BiNbO4 (I41/a, No. 88) | ML-r2SCAN | average electron effective mass 1.46 m₀
Al4Mn9O36Sm7Zn2 (Pmn21, No. 31) | ML-HSE06 with spin-orbit coupling where it matters | average electron effective mass 1.51 m₀
O8SSb2Te (P-1, No. 2) | ML-r2SCAN | average electron effective mass 1.68 m₀
AlCa4MoO8 (Cmmm, No. 65) | ML-r2SCAN+U | average electron effective mass 2.04 m₀
MgBe7Zn4N8 (R-3m) | ML-r2SCAN | average electron effective mass 0.32 m₀
Cr2GeO3(OF)2·F2O (Pca21, No. 29) | ML-r2SCAN+U+rVV10 | average electron effective mass 8.5 m₀
C6H12CaO12S2 (P-1) | ML-r2SCAN+rVV10 | average electron effective mass 7.5 m₀
H4O2Se5W3 (P21/c, No. 14) | ML-r2SCAN+rVV10 | average electron effective mass 0.86 m₀
TcNiAs4H8O17 (P-1) | ML-r2SCAN+U | average electron effective mass 12.4 m₀
As5HSr8 (I-4, No. 82) | ML-r2SCAN+rVV10 | average electron effective mass 1.63 m₀
Na2PuPaGe3Te3 (P-1) | ML-r2SCAN | average electron effective mass 12.2 m₀
Bi2Cu2O5 (Ibam, No. 72) | ML-r2SCAN+rVV10 | average electron effective mass 3.3 m₀
ClH9N4O4SSn7 (P-1, No. 2) | ML-r2SCAN+rVV10 | average electron effective mass 0.78 m₀
TlAgCaF6 (P42nm) | ML-r2SCAN | average electron effective mass 0.67 m₀
Al4BaLa4O15Te (Pmma, No. 51) | ML-r2SCAN | average electron effective mass 0.97 m₀
O8P2SZn2 (P21/c, No. 14) | ML-r2SCAN | average electron effective mass 0.57 m₀
ordered Na2Zn0.5Cd0.5Te2 (Pc, No. 7) | ML-r2SCAN+rVV10 | average electron effective mass 0.201 m₀
C12Br11N3O2 (P-1) | ML-r2SCAN+rVV10 | average electron effective mass 5.3 m₀
Sr3SbN (C2/m) | ML-r2SCAN+rVV10 | average electron effective mass 0.46 m₀
C19H24N4O3 (P1, No. 1) | ML-r2SCAN+rVV10 | average electron effective mass 8.1 m₀
CFN2Pr (Cmmm, No. 65) | ML-r2SCAN+rVV10 | average electron effective mass 0.85 m₀
Sr2Bi2RuF8 (Cm) | ML-r2SCAN+rVV10 | average electron effective mass 0.99 m₀
IN3Rb2 (P21, No. 4) | ML-r2SCAN+rVV10 | average electron effective mass 0.89 m₀
C2NiO6Sr (P21, No. 4) | ML-r2SCAN+U | average electron effective mass 20.2 m₀